ZnO(10-10) contacted by W2B was studied in ML-r2SCAN with HSE06 band edges (remark: this method failed a lab check), where its Schottky barrier height for electrons equals -0.10 eV. Bi2Te3 monolayer supported on PdTe2 was studied in ML-r2SCAN+rVV10 with HSE06 band edges (remark: this method failed a lab check), where its Schottky barrier height for electrons equals -0.37 eV.